Machine-learning estimates, not calculations

wurtzite aluminum nitride in P6_3mc, arsenic–beryllium defect pair (As_{N}–Be_{Al}) / ML-estimated HSE06 (remark: shallow levels aren't counted) / (4+/3+) charge transition level above the VBM 0.25 eV
fluorite-type cobalt disilicide, scandium–vacancy pair moving on the cobalt sublattice / estimated r²SCAN / migration barrier 2.77 eV
HZO in Pc, strontium–potassium defect pair (Sr_{Hf}–K_{i}), long-range-ordered alloy / ML-estimated HSE06 (remark: shallow levels aren't counted) / (1+/1-) charge transition level above the VBM 1.11 eV
anatase titanium dioxide, manganese–vacancy pair moving on the titanium sublattice, q = -1 / ML-r²SCAN / migration barrier 2.38 eV
diamond-cubic Ge in Fd-3m, Zn on Ge's site next to Zr on Ge's site / ML-estimated HSE06 / binding energy (Zn_{Ge}′′ + Zr_{Ge}^{×} + h⁺ ⇌ (Zn_{Ge}–Zr_{Ge})′, energy cost of separating the pair) 0.33 eV
α-alumina, beryllium–chlorine defect pair (Be_{Al}–Cl_{i}) / surrogate HSE06 / binding energy (Fermi energy at the valence band edge, energy cost of separating the pair) 0.66 eV
monoclinic HfO2 in P21/c, As on O's site next to interstitial Li / surrogate HSE06 / binding energy (As_{O}^{•} + Li_{i}^{•} ⇌ (As_{O}–Li_{i})^{••}, energy cost of separating the pair) 0.16 eV
ZnTe in F-43m, Y on Zn's site next to interstitial Cl / ML-predicted HSE06 / binding energy (neutral defects, energy cost of separating the pair) 2.44 eV
SiC in F-43m, Ru migration by the interstitial mechanism, 3C, charge +1 / estimated r²SCAN / migration barrier 2.13 eV
cubic indium oxide, hydrogen–hydrogen defect pair (H_{i}–H_{i}) / surrogate HSE06 / binding energy (neutral defects, energy cost of separating the pair) -0.28 eV
Si in Fd-3m, N migration by the interstitial mechanism, diamond-cubic, charge 0 / ML-estimated r²SCAN / migration barrier 1.01 eV
α-tin monoxide in P4/nmm, tungsten–potassium defect pair (W_{Sn}–K_{i}) / ML-estimated HSE06 / binding energy (W_{Sn}^{••} + K_{i}^{•} ⇌ (W_{Sn}–K_{i})^{•••}, energy cost of separating the pair) -0.4 eV
rhombohedral lithium tantalate, interstitial antimony diffusion, q = -1 / estimated r²SCAN / migration barrier 0.86 eV
2H-molybdenum disulfide, manganese–rhenium defect pair (Mn_{Mo}–Re_{Mo}) / ML-estimated HSE06 (remark: shallow levels aren't counted) / (1+/0) charge transition level above the VBM 0.39 eV
α-quartz GeO2 in P3121, interstitial Cl next to interstitial Cu / ML-estimated HSE06 / binding energy (Cl_{i}^{•} + Cu_{i}^{••} ⇌ (Cl_{i}–Cu_{i})^{•••}, energy cost of separating the pair) -1.12 eV
low quartz (silica), boron–cadmium defect pair (B_{Si}–Cd_{Si}) / ML-estimated HSE06 / binding energy (B_{Si}^{×} + Cd_{Si}^{×} ⇌ (B_{Si}–Cd_{Si})^{×}, energy cost of separating the pair) 1.72 eV
fluorite-type calcium fluoride, interstitial rhenium diffusion, q = +3 / ML-HSE06 / migration barrier 2.48 eV
zinc-blende InP in F-43m, Na on In's site next to interstitial Mn / surrogate HSE06 / binding energy (Na_{In}′′ + Mn_{i}^{••} ⇌ (Na_{In}–Mn_{i})^{×}, energy cost of separating the pair) 1.8 eV
cubic boron arsenide in F-43m, indium–vacancy defect pair (In_{B}–V_{As}) / ML-estimated HSE06 (remark: shallow levels aren't counted) / (0/1-) charge transition level above the VBM 1.13 eV
carbon in Fd-3m, antimony–iron defect pair (Sb_{C}–Fe_{i}) / estimated HSE06 / binding energy (Sb_{C}^{•} + Fe_{i}^{•} ⇌ (Sb_{C}–Fe_{i})^{••}, energy cost of separating the pair) -1.02 eV
Ir in Fm-3m, Ge migration by the vacancy mechanism, fcc, on Ir's site, paired with a vacancy of Ir / ML-estimated r²SCAN / migration barrier 2.14 eV
zincblende gallium arsenide, phosphorus–hydrogen defect pair (P_{As}–H_{i}) / ML-HSE06 (remark: shallow levels aren't counted) / (1+/1-) charge transition level above the VBM 0.93 eV
cuprite cuprous oxide, nitrogen–tin defect pair (N_{O}–Sn_{Cu}) / ML-estimated HSE06 (remark: shallow levels aren't counted) / (1+/0) charge transition level above the VBM 0.16 eV
zincblende aluminum arsenide, carbon–zinc defect pair (C_{Al}–Zn_{Al}) / ML-HSE06 (remark: shallow levels aren't counted) / (0/2-) charge transition level above the VBM 1.98 eV